Provenance: each value below was estimated by a machine-learned model emulating the named method, and none was calculated or measured. Some random noise has been added.

The ML-r2SCAN+rVV10 functional places the work of adhesion (energy per area to part the interface into relaxed surfaces, leaving the impurity where the energy is lower) for a film of Os(0001) on Co2Si-type Ni2Si(210) with S at a coverage of 3/4 ML at the interface (remark: this method has passed no lab check, and failed one on pairs that react) at 2.0 J/m2.
The table lists the ML-r2SCAN separation energy per unit area (after relaxation, impurity kept on the side that minimizes the energy) for the Ta(110)/Ta2O5(100) (B-type pentoxide structure) interface after the addition of 3.7 O atoms per square nanometre (remark: not checked against measurements) as about 1.57 J/m².
As for the Ir(111)/Ti-ended Ti2AlN(0001) (211 MAX structure) interface after the addition of 13.1 atoms/nm² of B (remark: not checked against measurements), the interfacial work of separation (both surfaces relaxed, impurity retained by the one that binds it more strongly) with ML-r2SCAN comes out at 4.1 J/m².
Within the ML-r2SCAN approximation, the relaxed film-substrate work of separation for the Au(001)/Al-ended 211 MAX-type Nb2AlC(0001) junction incorporating 8.0 atoms of B per square nanometre (remark: not checked against measurements) takes the value 1.5 J/m².
Here the relaxed work of separation (cost per unit area of detaching the film, with the impurity on the more favourable face) for the Cu(001)/Sb2O3(100) (valentinite structure) junction incorporating an amount of B equivalent to 0.62 ML (remark: not checked against measurements) is given by ML-r2SCAN as about 0.5 J/m2.
This section concerns an interface holding 5.1 atoms/nm² of Mn between Ru(0001) and RuO2(110) (rutile structure) (remark: not checked against measurements), whose relaxed separation energy per unit area in ML-r2SCAN is 3.04 J/m2.
The relaxed work of separation (cost per unit area of detaching the film, with the impurity on the more favourable face) obtained with ML-r2SCAN for YAlO3(001) (orthorhombic perovskite structure) coated with Cr(110), with F at a coverage of 0.83 ML at the boundary (remark: not checked against measurements) is 0.5 J/m².
Evaluating the relaxed separation energy per unit area for ZrO2(210) (polar orthorhombic hafnia structure) coated with Pt(111), with 0.44 ML of Si at the boundary (remark: not checked against measurements) with ML-r2SCAN gives 1.6 J/m².
Next is W(110) bonded to LaAlO3(11-20) (rhombohedral perovskite structure) with C impurities at 7.4e14 cm⁻² in between (remark: not checked against measurements), where ML-r2SCAN puts the work of separation (relaxed separated slabs minus the joined interface, per unit area, with the impurity on its preferred side) at 1.03 J/m².
In this work, the work of separation (relaxed, with the impurity staying on whichever surface gives the lower energy) for an overlayer of Pb(111) on Zr-ended Zr2SnC(0001) (211 MAX structure) with Cl at 0.43 monolayer coverage at the buried interface (remark: this method has passed no lab check, and failed one on pairs that react) at the ML-r2SCAN+rVV10 level is about 1.1 J/m².
Applied to Cu(001) on FeSi-type CoSi(110) with Zr at a dose of 9.2e14 cm^-2 trapped beneath the film (remark: not checked against measurements), ML-r2SCAN gives the relaxed work of separation (cost per unit area of detaching the film, with the impurity on the more favourable face) as 2.9 J/m2.
Within ML-r2SCAN+rVV10, the relaxed work of separation (impurity left on the energetically preferred surface) for the Sb(0001)/CoSi2(111) (fluorite structure) stack with F at a dose of 5.5e14 cm^-2 between the layers (remark: this method has passed no lab check, and failed one on pairs that react) comes to 0.5 J/m².
The ML-r2SCAN result for the work of separation after relaxation of In(101)/sinoite-type Si2N2O(010) with 4.7 N atoms per square nanometre between film and substrate (remark: not checked against measurements) is about 1.6 J/m².
In the case of an overlayer of Y(0001) on TaN(10-11) (ε-TaN structure) with 7.2 atoms of S per square nanometre at the buried interface (remark: not checked against measurements), the work of separation from ML-r2SCAN is 2.5 J/m².
Modelling an interface holding a sheet density of 6.3e14 Al atoms per cm² between NiAl(110) and YB2(10-11) (aluminium diboride structure) (remark: this method has passed no lab check, and failed one on pairs that react) with ML-r2SCAN+rVV10, one finds that the relaxed work of adhesion is about 2.4 J/m2.
ML-r2SCAN+rVV10 predicts the separation energy per unit area (after relaxation, impurity kept on the side that minimizes the energy) for Pb(111)/baddeleyite-type ZrO2(-111) with 6.8 Cl atoms per square nanometre between film and substrate (remark: this method failed a lab check: a work of adhesion's change between two substrates) to be 0.64 J/m2.
In the ML-r2SCAN+rVV10 description of Mo(110) on LaScO3(001) (orthorhombic perovskite structure) with a sheet density of 2.1e14 Ti atoms per cm² trapped beneath the film (remark: this method failed a lab check: a work of adhesion's change between two substrates), the interfacial work of separation (both surfaces relaxed, impurity retained by the one that binds it more strongly) is about 1.6 J/m2.
